Surrogate-model predictions

surrogate r2SCAN+rVV10 predicts that Na3OCl (110) with a BaPdS2 (110) overlayer has an ideal work of separation (W_sep) of 0.7 J/m².
surrogate r2SCAN+rVV10 predicts that SrTe (100) with an Al4C3 (0001) overlayer has an ideal work of separation (W_sep) of 0.5 J/m².